Machine-learning estimates, not calculations

Compound & Space group & System & Functional & Remark & Result \\
\hline
4H-SiC & - & N replacing a Si atom beside Ga in place of one Si atom & ML-HSE06 & - & association energy for Ga_Si(-1) + N_Si(+1) → Ga_Si–N_Si(0) 0.74 eV \\
monoclinic HfO2 & P21/c & complex of a La_Hf substitution and substitutional Si on the O sublattice & estimated HSE06 & shallow levels aren't counted & transition level above valence band (+1/0) 3.16 eV \\